1. GaInN$_3$ in #5: ML-r²SCAN and r²SCAN+rVV10 static dielectric constant 11.4
2. Cd$_2$HoNbO$_6$ in #4: ML-DFT-r2SCAN electronic permittivity by r2SCAN 4.81
3. Re(0001) deposited on YVO$_4$(100): ML-r²SCAN+rVV10 with HSE06 band edges electron barrier 0.46 eV
4. TiAl(101) deposited on layered boron nitride-structured BN(0001): ML-r²SCAN+rVV10 with HSE06 band edges electron barrier 3.11 eV